Estimates, from a fitted model

# ML-estimated band gap [eV]; ML-estimated linear expansion coefficient [ppm/K]
P<sub>0.92</sub>Si<sub>0.08</sub>OsTe is 0.86, 7.4
SiTa<sub>3</sub>Se<sub>6</sub> is 0.61, 11
Dy<sub>2</sub>GeB<sub>2</sub>O<sub>8</sub> is 5.95, 5.9
PSi2 (P4132) is 0.96, 5.3
Fe<sub>0.79</sub>Sn<sub>0.21</sub>Se is 0.87, 15
Si8TeH4O4 is 2.61, 14
NiSnB<sub>2</sub>S<sub>0.9</sub>O<sub>5.1</sub> is 2.98, 9
Cd<sub>0.95</sub>Nd<sub>0.05</sub>O is 2.70, 13
Sr<sub>3</sub>In<sub>0.98</sub>Al<sub>0.02</sub>P<sub>3</sub> is 1.38, 14
Ru<sub>0.5</sub>Co<sub>0.5</sub>O<sub>2</sub> is 0.10, 6.6
GaSb<sub>0.11</sub>As<sub>0.89</sub> is 1.10, 6.2
Zn<sub>2</sub>NF is 3.28, 10
CuCrS is 1.10, 14
BeSe<sub>0.3</sub>O<sub>0.7</sub> is 4.86, 8
Cs<sub>3</sub>Sb<sub>1.23</sub>Bi<sub>0.77</sub>Br<sub>9</sub> is 2.39, 34
Hg<sub>3</sub>S<sub>2</sub>Te is 0.47, 5.6
Ca2ZnTeO6 is 4.27, 11
Tb<sub>4</sub>ZrSe<sub>4</sub>O<sub>4</sub> is 1.20, 11
Rb<sub>2</sub>ZnF<sub>4</sub> is 7.52, 22
ScAsSe<sub>4</sub> is 1.28, 15
Li<sub>0.95</sub>Na<sub>0.05</sub>BrO<sub>3</sub> is 5.71, 42
Zn<sub>0.67</sub>Be<sub>0.33</sub>Se is 3.46, 8
Be<sub>0.96</sub>Hg<sub>0.04</sub>F<sub>2</sub> is 8.55, 23
Cu0.5GeSn1.75S3.98Pt0.02 is 1.49, 13